Throughout this document, values are a machine-learned model's estimates of what the named functional would produce, not calculations or measurements. Some random noise has been added.

Density functional theory with ML-predicted r²SCAN puts the minimum segregation energy (interface minus semiconductor interior, at the most favourable site) for the S_i defect located at the silicon (001)/Nb3Pt boundary (remark: an idealized interface) at -2.78 eV.
With ML-predicted r²SCAN, the relaxed work of separation (cost per unit area of detaching the film, with the impurity on the more favourable face) for nickel monoaluminide (110) in contact with dititanium nitride (110) across an interface containing 6.3e14 atoms/cm² of nitrogen (remark: not checked against measurements) is 1.7 J/m².
We report the ML-predicted r²SCAN bulk-to-interface transfer energy (dopant energy at the best interface site minus that in the semiconductor) for the Pd_i defect at an interface site in the PtPb4/germanium (111) stack (remark: an idealized interface) as -1.6 eV.
Question: For a missing Zn atom complexed with Mg at the Zn position (v_Zn–Mg_Zn) in zinc-blende ZnTe, what is the pairing energy (positive means attraction) for neutral pair from neutral constituents in ML-predicted HSE06? Answer: about 0.4 eV.
The ML-predicted HSE06 functional places the binding energy (neutral defects, energy cost of separating the pair) for the Se_Ge–Al_Si center in zinc-blende Si₀.₅Ge₀.₅ (an ordered alloy) at about 2.18 eV.
At the ML-predicted HSE06 level, the vacancy-dopant cluster binding energy (amount by which the neutral cluster lies below all its isolated neutral parts) for the vacancy-centred InBeV cluster in α-Ge is 2.0 eV.
Within the ML-predicted HSE06 approximation, the attachment energy (one extra neutral interstitial joining a neutral cluster, positive if bound) for the AsV cluster in α-Ge with a single tungsten interstitial attached takes the value 3.2 eV.
For reference, the ML-predicted HSE06 pair binding energy for neutral defects (isolated defects minus complex) for the N-Ti pair ($\mathrm{N_{O}}$–$\mathrm{Ti_{i}}$) in ferroelectric orthorhombic HfO$_2$ is 4.7 eV.
Turning to cadmium at a site normally held by W next to nitrogen on the S sublattice in single-layer tungsten disulfide, the ML-predicted HSE06 binding energy (neutral pair relative to its separate neutral parts, positive if bound) amounts to about 1.09 eV.
Evaluating the binding energy (positive if they attract) (between neutral defects) for the Ta_i-Hf_Ge associate in zinc blende Si0.5Ge0.5 (F-43m, cubic, an ordered alloy) with ML-predicted HSE06 gives 1.0 eV.
For Br on F's site next to interstitial Cu in CaF2 (Fm-3m), the ML-predicted HSE06 Eb (neutral defects, positive if bound) is -0.13 eV.
We consider C on O's site next to interstitial O in theta-Al2O3 (C2/m), for which the ML-predicted HSE06 binding energy (positive if they attract) (between neutral defects) is 3.03 eV.
The ML-predicted r²SCAN data give the interfacial work of separation (both surfaces relaxed, impurity retained by the one that binds it more strongly) for titanium nitride (001) deposited over carbon at an areal density of 5.8 nm^-2 on C49-type titanium disilicide (111) (remark: not checked against measurements) as about 1.0 J/m².
The ML-predicted HSE06 number for the pairing energy (neutral pair from neutral constituents, positive if bound) of the Li_i-Ag_i associate in cubic C (Fd-3m, no. 227) is 2.6 eV.
